compound  symmetry  functional  hole mass (along c) [m_e]
ThPb2GeO6  #45  ML-r2SCAN  1.61
Np3LaSr3Ba6Rb4S17  #166  ML-r2SCAN+rVV10  20.4
Ba5O13As3  #176  ML-r2SCAN  8.1
MnTi2(AsO4)3  R-3c  ML-r2SCAN+U  3.7